Machine-learning estimates, not calculations

At the ML-predicted r2SCAN level, Pt interstitial with charge 0 in fluorite CaF2 shows a long-range migration barrier of 1.09 eV.
According to estimated DFT-HSE06, substitutional P on the Si site paired with interstitial vanadium in 4H-CSi (space group No. 186) (remark: shallow levels aren't counted) has a (+/0) charge transition level above the VBM of 2.44 eV.
At the surrogate HSE06 level, one Ti atom in place of a host Mo atom with Fe substituting for Mo as its nearest neighbour in bulk 2H-MoS2 shows a binding energy (positive if they attract) (Fermi level at the valence band's top) of -0.02 eV.
According to ML-estimated HSE06, cadmium at a zinc site paired with titanium in place of one zinc atom in ZnTe (space group F-43m) (remark: shallow levels aren't counted) has a transition level above valence band (+1/0) of 0.8 eV.
According to ML-estimated HSE06, C on Si's site next to Zn on Si's site in low quartz (SiO2) has a E_B (neutral) of 1.32 eV.
According to ML-HSE06, the P_O-K_i pair in beta-Ga2O3 (remark: shallow levels aren't counted) has a +5/+4 level, VBM-referenced of 0.87 eV.
According to ML-predicted HSE06, one C atom in place of a host O atom directly beside one Ti atom in place of a host Hf atom in hafnon (HfSiO4) (remark: shallow levels aren't counted) has a ε(+1/0) above the valence band maximum of 3.1 eV.
At the surrogate r2SCAN level, interstitially diffusing W [+3] in zinc-blende AlAs shows a migration enthalpy of 1.81 eV.